ML-r2SCAN+rVV10 gives V3B2(100)/LiO(0001) (remark: this method failed a lab check) a work of separation of 6.59 J m⁻².
ML-r2SCAN+rVV10 predicts that Sn(100)/AlInAs2(112) [zincblende (110)], lattice match 4 (remark: this method failed a lab check) has a work of separation of 0.68 J m⁻².
ML-r2SCAN+rVV10 predicts that P21/c NdPO4(010) on P31c Si3N4(10-10) (remark: this method failed a lab check) has a work of separation of 1.83 J m⁻².
ML-r2SCAN+rVV10 gives W2C(010)/KGa3(112) (remark: this method failed a lab check) a work of separation of 2.84 J m⁻².